Values estimated by a neural network (not first-principles results):

1. BaSr₂As₂ in P3̄m1: ML-r2SCAN+rVV10 shifted to the HSE06 gap index of refraction along c at a wavelength of 589 nm 3.13
2. KRbLi₁₂U₂O₁₂ in Pm: ML-r2SCAN+U shifted to the HSE06 gap index of refraction along c at a wavelength of 589 nm 1.81
3. YbInO₃ in P6₃/mmc: ML-r2SCAN shifted to the HSE06 gap index of refraction along c at a wavelength of 589 nm 1.90
4. IrSeF in P3m1: ML-r2SCAN shifted to the HSE06 gap + spin-orbit coupling index of refraction along c at a wavelength of 589 nm 2.74
5. RbAgICl in Cmcm: ML-r2SCAN+rVV10 shifted to the HSE06 gap index of refraction along c at a wavelength of 589 nm 1.97
6. C₁₆H₁₆O₆ in P1̄: ML-r2SCAN+rVV10 shifted to the HSE06 gap index of refraction along c at a wavelength of 589 nm 1.81
7. C₁₄H₁₈I₂N₂ in P2₁/c: ML-r2SCAN+rVV10 shifted to the HSE06 gap index of refraction along c at a wavelength of 589 nm 1.99
8. SnSe (tin selenide) in P4₂/mnm: ML-r2SCAN shifted to the HSE06 gap index of refraction along c at a wavelength of 589 nm 4.72
9. KNb3O6(TeO3)2 in Pbcm: ML-r2SCAN shifted to the HSE06 gap index of refraction along c at a wavelength of 589 nm 2.21
10. PbIn₂I₈ in C2/m: ML-r2SCAN+rVV10 shifted to the HSE06 gap index of refraction along c at a wavelength of 589 nm 2.40
11. K₂TlS₃F₁₅ in Pnma: ML-r2SCAN shifted to the HSE06 gap index of refraction along c at a wavelength of 589 nm 1.54
12. Sr₄FeNbS₈ in Cmmm: ML-r2SCAN+U shifted to the HSE06 gap index of refraction along c at a wavelength of 589 nm 3.27